Mn6Ca5Sr10O27 (P-1, No. 2); ML-r²SCAN; predicted lowest direct bandgap including spin-orbit interaction 1.85 eV
GaMgLa3Se7 (P63, No. 173); ML-HSE06; predicted lowest direct bandgap including spin-orbit interaction 2.67 eV
Rb2KNaI4 (I-4, No. 82); ML-r2SCAN+rVV10; predicted lowest direct bandgap including spin-orbit interaction 3.93 eV
Au3Sc2Cs3S4O6 (Cc, No. 9); ML-r2SCAN+rVV10; predicted lowest direct bandgap including spin-orbit interaction 2.09 eV
Sm3WO6(CoO3) (P63); ML-HSE06 (remark: 4f levels left out); predicted lowest direct bandgap including spin-orbit interaction 3.60 eV
Y(NH3)2Cl3 (C2/m); ML-r2SCAN+rVV10; predicted lowest direct bandgap including spin-orbit interaction 5.14 eV
Ba6Si2GeTe8S4 (P21/m, No. 11); ML-GW (G₀W₀@r2SCAN); predicted lowest direct bandgap including spin-orbit interaction 2.09 eV
NbAgK2S4 (Fddd, No. 70); ML-HSE06; predicted lowest direct bandgap including spin-orbit interaction 3.09 eV
CsGeSbSe3 (Pnnm, No. 58); ML-HSE06; predicted lowest direct bandgap including spin-orbit interaction 1.67 eV
Ga4ScAgSe8 (P-42m, No. 111); ML-r2SCAN+rVV10; predicted lowest direct bandgap including spin-orbit interaction 0.93 eV
GaBa2AsSe3S2 (P-1, No. 2); ML-r2SCAN+rVV10; predicted lowest direct bandgap including spin-orbit interaction 2.14 eV
AuC8H16S4I (I4, No. 79); ML-r2SCAN+rVV10; predicted lowest direct bandgap including spin-orbit interaction 2.56 eV
Pd2NpLa2K3S9 (R3m, No. 160); ML-HSE06; predicted lowest direct bandgap including spin-orbit interaction 1.23 eV
C22H13TeO2 (P-1, No. 2); ML-HSE06; predicted lowest direct bandgap including spin-orbit interaction 1.24 eV
Na6MoH16W (I-42m); ML-HSE06; predicted lowest direct bandgap including spin-orbit interaction 3.02 eV
ReBa2RbO6 (P21/c, No. 14); ML-r²SCAN; predicted lowest direct bandgap including spin-orbit interaction 2.58 eV
TaGaSr4O8 (Cmmm, No. 65); ML-GW (G₀W₀@r2SCAN); predicted lowest direct bandgap including spin-orbit interaction 6.10 eV
Si2Ge3As4O16 (P21/m); ML-GW (G₀W₀@r2SCAN); predicted lowest direct bandgap including spin-orbit interaction 6.53 eV
Sn4TlCl2O2F5 (Cm, No. 8); ML-r²SCAN; predicted lowest direct bandgap including spin-orbit interaction 3.32 eV
GaZnSSe (I212121, No. 24); ML-HSE06; predicted lowest direct bandgap including spin-orbit interaction 2.20 eV
Li5AtBr4 (C2/m, No. 12); ML-r2SCAN+rVV10; predicted lowest direct bandgap including spin-orbit interaction 3.70 eV
potassium nonahydridorhenate(VII) (K2ReH9) (P-62m, No. 189); ML-r²SCAN; predicted lowest direct bandgap including spin-orbit interaction 5.58 eV
scandium tungstate (Sc2W3O12) (C2/c, No. 15); ML-GW (G₀W₀@r2SCAN); predicted lowest direct bandgap including spin-orbit interaction 5.69 eV
Zr2MgNa2Se6 (C2/m, No. 12); ML-HSE06; predicted lowest direct bandgap including spin-orbit interaction 2.21 eV
CdH2SBr2 (Cmc21, No. 36); ML-HSE06; predicted lowest direct bandgap including spin-orbit interaction 4.03 eV
KPdHF6 (C2, No. 5); ML-r²SCAN; predicted lowest direct bandgap including spin-orbit interaction 2.37 eV
Ba4Te4O14 (P-1, No. 2); ML-r²SCAN; predicted lowest direct bandgap including spin-orbit interaction 3.27 eV
Cs2AgPS4 (Fddd); ML-r2SCAN+rVV10; predicted lowest direct bandgap including spin-orbit interaction 2.78 eV
Sb2Te2Se (Pnma, No. 62); ML-r2SCAN+rVV10; predicted lowest direct bandgap including spin-orbit interaction 0.23 eV
AlZnPTe (R3m, No. 160); ML-r2SCAN+rVV10; predicted lowest direct bandgap including spin-orbit interaction 1.83 eV
NdCs3Sb2O6 (P-3m1, No. 164); ML-HSE06 (remark: 4f levels left out); predicted lowest direct bandgap including spin-orbit interaction 4.02 eV
Pa2ZnSr3O9 (P-3m1, No. 164); ML-r²SCAN; predicted lowest direct bandgap including spin-orbit interaction 3.10 eV